# Properties predicted by machine learning for materials that may not exist (not calculations)

[ML-HSE06+SOC] ZnCdSe (Zn content 31.25%)–Hg0.5Zn0.3125Cd0.0625Mg0.125S heterointerface on a (001) InP substrate (remark: this method failed a lab check): VBO (first layer relative to the second layer) = 0.23 eV
[ML-HSE06+SOC] In0.125Al0.125Ga0.75As0.375P0.625/GaAs0.8125P0.1875 on Si0.25Ge0.75(001) (remark: this method failed a lab check): VBO (first layer relative to the second layer) = -0.24 eV
[ML-HSE06+SOC] In0.375Ga0.625As0.125P0.875–In0.3125Al0.6875As0.125P0.875 heterointerface on a (001) GaAs substrate (remark: this method failed a lab check): VBO (first layer relative to the second layer) = 0.35 eV
[ML-HSE06+SOC] Mg0.375Zn0.625O/In0.1875Al0.8125N on Al0.0625Ga0.9375N(0001) (remark: this method failed a lab check): VBO (first layer relative to the second layer) = 0.07 eV
[ML-HSE06+SOC] In0.6875Ga0.3125As0.75P0.25–InAs heterointerface on a (110) InP substrate (remark: this method failed a lab check): VBO (first layer relative to the second layer) = -0.26 eV
[ML-HSE06+SOC] Si0.875Sn0.125/Si0.90625Sn0.09375 on Si(001) (remark: this method failed a lab check): VBO (first layer relative to the second layer) = 0.11 eV
[ML-HSE06+SOC] Al0.8125Ga0.1875As/AlAs0.25P0.75 on In0.5625Al0.4375P(001) (remark: this method failed a lab check): VBO (first layer relative to the second layer) = 0.31 eV
[ML-HSE06+SOC] Hg0.0625Cd0.375Mg0.5625S–CdMgS (Cd content 43.75%) heterointerface on a (001) Cd0.4375Mg0.5625S substrate (remark: this method failed a lab check): VBO (first layer relative to the second layer) = 0.08 eV